Crystal, Theory, Remark, ρ [g/cm^3]
amorphous Zn0.4Si0.29W0.21Ge0.1O1.81, ML-r²SCAN+rVV10, a learned potential made the glass, 4.6
amorphous Se62Si17Ga21, ML-r²SCAN+rVV10, a learned potential made the glass, 4.0
amorphous Al51Si32B17 oxynitride with 11% N, ML-r²SCAN+rVV10, a learned potential made the glass, 2.7
amorphous Bi0.15Se0.17S0.68, ML-r²SCAN+rVV10, a learned potential made the glass, 3.4
amorphous W0.77Ir0.15Fe0.08, ML-DFT (r2SCAN), a learned potential made the glass, 16.6
"amorphous SiZrBOxNy (Si:Zr:B = 70:21:9, O:N = 83:17)", ML-r²SCAN+rVV10, a learned potential made the glass, 3.0
amorphous Ge0.29Sb0.1Se0.61, ML-r²SCAN+rVV10, a learned potential made the glass, 4.6
"amorphous SiBNbOxNy (Si:B:Nb = 58:37:5, O:N = 55:45)", ML-r²SCAN+rVV10, a learned potential made the glass, 2.6
amorphous As57Ga43 oxide, ML-r²SCAN+rVV10, a learned potential made the glass, 4.3
amorphous Co0.68Y0.16Fe0.1Zr0.06, ML-DFT (r2SCAN), a learned potential made the glass, 7.4
"amorphous SiYGeOxNy (Si:Y:Ge = 78:19:3, O:N = 60:40)", ML-r²SCAN+rVV10, a learned potential made the glass, 3.3
amorphous Bi0.56Ti0.33Zn0.11O1.61, ML-r²SCAN+rVV10, a learned potential made the glass, 7.2